Neural-network predictions (not simulated directly)

CsZn₂(BO₃)Cl₂ (R32, #155)
functional: ML-HSE06
RI: 1.546

NbO(PO4) (P212121)
functional: ML-r2SCAN+U and HSE06
largest shear piezoelectric strain coefficient: 2.91 pC/N

Ca₄As₂Te (I4̄2d, #122), at 300 K
functional: ML-r2SCAN+rVV10
% of heat-carrying phonon scattering from 4ph processes: 7.6

Si2Br3 (Cm), at 300 K
functional: ML-r2SCAN+rVV10
phononic thermal diffusivity: 0.77 mm²/s